Estimates, from a fitted model

# ML-estimated bulk modulus B [gigapascals]; ML-estimated polycrystalline shear modulus [GPa]; ML-estimated Young modulus [GPa]; ML-estimated Debye temperature [K]
Cs₃LiYbF₇ | 33.3, 17.6, 45.8, 220
TbZn₃Fe₇WO₁₈ | 182, 67, 180, 490
LiNi₆P₄ | 155, 58, 157, 390
P₄H₄BrNO₆ | 18.3, 11.1, 27.4, 280
SrTe₂ | 36.4, 20.1, 51, 200
Hf₂TlC MAX phase | 150, 88, 212, 320
La3AlS6 | 69, 29.9, 77, 290
CsCuF₃ | 30.2, 16.4, 43.5, 230
In7IrGeO8 | 135, 52, 136, 330
Hf₂Sc₂O₇ | 188, 104, 265, 550
SrBPI10 | 9.9, 4.76, 12.2, 100
CoRh₆S₁₀ | 121, 56, 142, 380
TaO₃ | 148, 87, 221, 410
Ca₂Mg₃Si₂N₆ | 128, 74, 188, 660
V₅SiO₂ | 217, 112, 285, 580
Fe(AgO)₂ | 115, 30.7, 82, 250
Ce₃Ni₃Zn | 61, 18.4, 53, 180
Cu6AlIr4Ga | 204, 77, 204, 320
hexagonal Nd₃MgBi₅ (P6₃/mcm, hexagonal) | 61, 23.6, 61, 170
GaAlS₃ | 43.7, 24.5, 63, 330
NaCdWCl9 | 14.4, 7.1, 18.5, 160
SrBa₂O₄ | 73, 33.6, 87, 290
FeRhPd | 197, 73, 198, 350
Ge₅SO₄ | 38.4, 25.5, 61, 310